{"formula": "antimony", "sg": "R-3m", "case": "isolated Pd solute atom", "xc": "ML-r2SCAN+rVV10", "solution energy relative to the elemental solute [eV]": 0.1}